Estimates, from a fitted model

For each compound: ML-estimated tensile modulus [GPa]; ML-estimated modulus of rigidity [GPa]
Co1.26Fe1.74 | 216, 80
Mn3NiSb | 133, 52
AlMo2C | 280, 110
Ti0.78Hf0.22B2 (space group P6/mmm, hexagonal) | 567, 260
Ba3Zr2Se7 | 65, 27
Zr2GaC0.11Si0.89 | 192, 77
ordered HfSi0.5Sn0.5 | 172, 66
Dy2Fe2Ag2C | 120, 45
Ta0.94Nb0.06C0.994 | 513, 220
Sc2SeC | 191, 79
Ba3Ge2Te7 | 29.0, 11
Ti2V3In4N | 165, 65
TiPd5 | 194, 68
YbMn2 | 97, 41
Ba2CrClO4 | 59, 23
HoTaC2 | 353, 150
NdHo2NbO7 | 193, 77
BSb0.9555N0.0445 | 188, 80
Ti2BS | 270, 110
H2Zr3B2N3 | 279, 110
V0.9Sc0.1 | 110, 43
W2S | 181, 71
HSmO2 | 115, 45
SiMg | 96, 39